ML-HSE gives Oᵢ in gallium(III) oxide (Ga₂O₃) (C2/m, no. 12) (remark: further charges may be stable) a (+1/0) defect level above the top of the valence band of 1.31 eV. ML-r²SCAN gives AgNbS4 (P1) (at 300 K) a lattice thermal conductivity without isotope scattering of 1.60 W/(m·K). ML-r2SCAN+D3 predicts that a-Ge₂₅Si₈Te₆₇ (remark: a learned potential made the glass) has a formation energy of 0.06 eV/atom. ML-r²SCAN predicts that Au2 Ga4 Nb1 Zr1 (P4mm, no. 99) has a free-carrier plasma frequency of 3.97 eV. ML-r2SCAN+rVV10 predicts that a-Si₀.₆₈B₀.₁₄Al₀.₁₄P₀.₀₄O₀.₉₆N₀.₆₁₄ (remark: a learned potential made the glass) has a formation energy of -2.10 eV/atom. ML-r2SCAN+rVV10 gives a Ca (001) coating on B-terminated TaB₂ (0001) (remark: this method failed a lab check) a reversible work per unit area to separate the interface into two free surfaces of 2.91 J/m2. ML-optB86b-vdW gives vanadium monosulfide (VS) (P6̄m2, no. 187) a formation energy from the elements of -1.08 eV/atom. an ML model of a learned potential gives a-Si₀.₇Ta₀.₃O₁.₈₇₂N₀.₁₈₅ a mass density ρ_m of 3.77 g/cm³.